Machine-learning estimates, not calculations

surrogate r2SCAN+rVV10 gives α-Po (100) on top of α-Pt₂Si (101) a work of separation of 1.4 J/m2.

surrogate r2SCAN+rVV10 predicts that tetragonal TaP (001) on top of monoclinic TaS₃ (102̄) has a work of separation of 3 J/m2.